A fitted model's guesses for materials that may not exist

When H2Ru12O7 [P-6] is calculated with ML-r²SCAN, the predicted bandgap is 0.0 eV.

When a-Al2O3–SiO2–Sc2O3 (35.3 mol% Al2O3, 52.9 mol% SiO2, 11.8 mol% Sc2O3) is calculated with ML-r²SCAN (remark: a learned potential made the glass), the E_form is -3.1 eV/atom.

We ran ML-HSE06 + SOC on the Al0.0625Ga0.9375As0.5625Sb0.4375/aluminum phosphide heterojunction on a (110) GaAs substrate (remark: this method failed a lab check) and found that its barrier height for holes going from Al0.0625Ga0.9375As0.5625Sb0.4375 to AlP is 1.5 eV.

When amorphous Al63Sr28Zn9 oxide is calculated with ML-r2SCAN+rVV10 (remark: a learned potential made the glass), the density (d) is 3.6 g/cc.